Predictions of a model fitted to DFT for known or invented materials (not calculations).

| Compound | Space group | Case | Method | Formation energy [eV] |
|---|---|---|---|---|
| KNa3PPt2Se7 | R-3m | neutral Se monovacancy, selenium chemical potential at its upper limit | ML-DFT-r2SCAN | 1.17 |
| CaThN2 | I41/amd | neutral N vacancy, N-rich | ML-DFT-r2SCAN | 3.66 |
| TbEr3Br6 | P2/m | neutral Br monovacancy, bromine chemical potential at its upper limit | ML-r2SCAN+rVV10 | 3.92 |
| CdF2 | P4_2/mnm | neutral Cd monovacancy, cadmium chemical potential at its upper limit | ML-DFT-r2SCAN | 9.30 |